Estimates from a network trained on simulations.

ML-r²SCAN+rVV10 run on molybdenum (110) contact to molybdenum disulfide monolayer finished: energy per unit area to separate the interface into unrelaxed slabs = 1.93 J m⁻²
ML-r²SCAN+rVV10 run on Cu3Au (111) contact to gallium(II) sulfide monolayer finished: energy per unit area to separate the interface into unrelaxed slabs = 0.50 J m⁻²